rhombohedral Co₂CaBa₂O₆ in No. 166
functional: ML-r2SCAN+U shifted to the HSE06 gap
direct absorption edge (α = 10 μm⁻¹): 3.92 eV

orthorhombic PbRh₂La in No. 59
functional: ML-r2SCAN
percentage of solar radiation absorbed by an opaque slab: 43.9 %

P63/mmc Tl(0001) on Pm-3m ScPd3(111)
functional: ML-r2SCAN+rVV10
Φ(Tl) − Φ(ScPd₃): -0.87 eV

Y2NbO4(PO4) in I-4m2
functional: ML-DD-r2SCANH with spin-orbit coupling
lowest direct band-to-band transition energy minus band gap in DD-r2SCANH: 0.026 eV